Within ML-r2SCAN+rVV10 with HSE06 band edges, copper indium diselenide (101) covered by palladium (110) (remark: this method failed a lab check) is found to have an electron injection barrier of 0.11 eV.
Pm-3m TmAu(100) on I4/mmm SnF4(001) was studied in ML-r2SCAN+rVV10 with HSE06 band edges (remark: this method failed a lab check; 4f levels left out), where its electron injection barrier equals -0.07 eV.
Zn3Mo2O9 (001) covered by titanium carbide (100) was studied in ML-r2SCAN+rVV10 with HSE06 band edges (remark: this method failed a lab check), where its electron injection barrier equals 1.79 eV.
tungsten trioxide (001) covered by copper diselenide (001) was studied in ML-r2SCAN+rVV10 with HSE06 band edges (remark: this method failed a lab check), where its electron injection barrier equals -0.41 eV.
cubic carbon (110) covered by Nb3Au (100), fit 2 was studied in ML-r2SCAN+rVV10 with HSE06 band edges (remark: this method failed a lab check), where its electron injection barrier equals 4.18 eV.
Within ML-r2SCAN+rVV10 with HSE06 band edges, IGZO (11-20) covered by aluminum (100) (remark: this method failed a lab check) is found to have an electron injection barrier of -0.23 eV.
Sb2Te2Se (0001) covered by AuSn (10-10) was studied in ML-r2SCAN+rVV10 with HSE06 band edges (remark: this method failed a lab check), where its electron injection barrier equals -0.26 eV.
Within ML-r2SCAN+rVV10 with HSE06 band edges, GST (0001) covered by BaMoO3 (100) (remark: this method failed a lab check) is found to have an electron injection barrier of -0.16 eV.
Within ML-r2SCAN+rVV10 with HSE06 band edges, strontium telluride (100) covered by chromium dioxide (100) (remark: this method failed a lab check) is found to have an electron injection barrier of 2.19 eV.
AlGaN2 (010) [wurtzite (10-10)] covered by Ni5Ge3 (110), fit 3 was studied in ML-r2SCAN+rVV10 with HSE06 band edges (remark: this method failed a lab check), where its electron injection barrier equals 2.18 eV.
calcium selenide (100) covered by holmium arsenide (100) was studied in ML-r2SCAN+rVV10 with HSE06 band edges (remark: this method failed a lab check; 4f levels left out), where its electron injection barrier equals 1.33 eV.
P63/mmc Ti(0001) on P63/mmc MgMoN2(10-10), fit 4 was studied in ML-r2SCAN+rVV10 with HSE06 band edges (remark: this method failed a lab check), where its electron injection barrier equals 1.32 eV.
Within ML-r2SCAN+rVV10 with HSE06 band edges, Ag2BaGeS4 (001) covered by Pt5Se4 (001) (remark: this method failed a lab check) is found to have an electron injection barrier of 1.10 eV.
ilmenite-type calcium stannate (0001) covered by cobalt disilicide (111) was studied in ML-r2SCAN+rVV10 with HSE06 band edges (remark: this method failed a lab check), where its electron injection barrier equals 2.59 eV.
Within ML-r2SCAN+rVV10 with HSE06 band edges, Ba2ZnN2 (001) covered by Pd5B2 (100) (remark: this method failed a lab check) is found to have an electron injection barrier of 0.67 eV.
Within ML-r2SCAN+rVV10 with HSE06 band edges, barium magnesium fluoride (010) covered by copper (100) (remark: this method failed a lab check) is found to have an electron injection barrier of 3.07 eV.